Formula; Space group; Functional; ρ × λ (worst axis) [×10⁻¹⁶ Ω m²]
AgCuPd3; R-3m, No. 166; ML-r2SCAN; 14.8
Ga5Ni2ScSi2W; I4/mmm, No. 139; ML-r2SCAN; 32.5
Ca4S5Ti; I4/mmm, No. 139; ML-r²SCAN+rVV10; 638
As6C7FeSc10V3; P4/mmm, No. 123; ML-r2SCAN; 130
CuPd8Sb2; C2/m, No. 12; ML-r2SCAN; 18.1
Sr2In4Ga3Sn; P-4m2; ML-r2SCAN; 111
LaAgPd2Al; C2/m; ML-r2SCAN; 23.8
La5PdCu2; I4/mcm; ML-r2SCAN; 28.7